Estimates for ideal, clean interfaces

ML-r2SCAN+rVV10 gives a Fm-3m ScN (100)/P6₃mc BeO (10-10) stack a work of separation of 0.84 J/m². ML-r2SCAN+rVV10 predicts that Ru (0001) deposited on SrVO₃ (110) (remark: this method has passed no lab check, and failed one on pairs that react) has a work of separation of 1.57 J/m². ML-r2SCAN+rVV10 predicts that a P-4m2 AlGaAs₂ (001) [zincblende (100)]/Fd-3m Si (110) stack has a work of separation of 1.72 J/m². ML-r2SCAN+rVV10 predicts that an I4/mmm TiAl₃ (001)/P-3m1 Ni₂In₃ (10-10) stack has a work of separation of 3.03 J/m².